Compound, Symmetry, Case, Functional, Remark, Result
Ba3 In2 O9 W1, P3̄m1, -, ML-r2SCANh, -, high-frequency dielectric constant ε∞ 4.27
Ag4 Al8 Y1, I4/mmm, -, ML-r²SCAN, -, plasma frequency 4.47 eV
Rb2SrP4O12, I-4, Rb on Sr's site, ML-HSE06, further charges may be stable, (0/-) level relative to the valence band maximum 0.79 eV
Cd2 Cl10 Cs1 K1 Mn2, C2/c, -, ML-r2SCAN+U+rVV10, -, electron effective mass 0.49 m₀